Surrogate-model predictions for materials that may not exist.

ML-DFT-r2SCAN run on MoNi/amorphous ZrO₂ (remark: a learned potential made the glass; this method failed a lab check) finished: WF_eff = 4.23 eV
ML-DFT-r2SCAN run on monoclinic Sr₄Ca₆Zn₅Ge₅ in P2₁/c finished: G-modulus = 26.8 GPa
ML-r²SCAN+rVV10 run on monoclinic InGaSe₅ in Cc finished: B_0 = 22.8 GPa
ML-r²SCAN with HSE06 band edges run on cubic Ba₂YSbO₆ in Fm3̄m, Co-on-Y substitution, in the growth limit that most favours this defect (remark: further charges may be stable) finished: energy of defect formation with the Fermi level at the gap centre = 0.07 eV